Estimates for ideal, clean interfaces

At the surrogate r²SCAN+rVV10 level, Pm-3m HoRh(110) on R-3m B6P(10-11) (remark: this method failed a lab check: work of separation) shows a work of separation of 3.3 J/m².
At the surrogate r²SCAN+rVV10 level, Ni3Sn4 (001) on a ZnCl2 (010) substrate (remark: this method failed a lab check: work of separation) shows a work of separation of 0.7 J/m².
According to surrogate r²SCAN+rVV10, TiN (001) on Sn-terminated CaSnO3 (010) (orthorhombic perovskite type) (remark: this method failed a lab check: a work of adhesion's change between two substrates) has a work of separation of 2.2 J/m².
At the surrogate r²SCAN+rVV10 level, Cu (001) on Al-terminated Ti2AlC (0001) (211 MAX type) (remark: this method has passed no lab check, and failed one on pairs that react) shows a work of separation of 3.4 J/m².